Ta6AlV6Ru11 (space group C222_1) by ML-r2SCAN => volume dependence of the magnetic moment, ∂ln m/∂ln V 4.7
LaCu2Sb (space group R-3m) by ML-r2SCAN => C12 64 GPa
C14H20CoSn2 (space group P2_1) by ML-r2SCAN+rVV10 shifted to the HSE06 gap => ideal solar cell efficiency η (thickness L = 0.5 μm, direct absorption) 3 %
ZrSc4CuAg4 (space group Pmmn) by ML-r2SCAN => Fermi-surface rms average of vF 3.2 ×10⁵ m/s
ordered Mg0.4Zn0.6SeO4 (space group Cm) by ML-r2SCAN => C11 103 GPa
MgNi6Al5 (space group Immm) by ML-r2SCAN => average sound speed v_avg 4.0 km/s
zinc diphosphide (space group P4_32_12), v_P by ML-DD-RSH-CAM (remark: further charges may be stable) => (+1/0) defect level below the bottom of the conduction band 1.2 eV
La3CuSiS7 (space group P6_3) by ML-r2SCAN shifted to the HSE06 gap => Abbe coefficient 13
ScPd3Ge4 (space group Immm) by ML-r2SCAN => minimum unscreened plasma energy over polarizations 2.6 eV
Cu2NiSe3 (space group C2/m) by ML-r2SCAN => imaginary part of the dielectric constant due to interband transitions at 2 eV 9
PrNi4Au (space group F-43m) by ML-r2SCAN => imaginary part of the dielectric constant due to interband transitions at 0.75 eV 52
Sc2RhAlIn4 (space group Amm2) by ML-r2SCAN => volume-normalized absorption cross section of a small nanosphere in water (400–700 nm) 13 μm²/μm³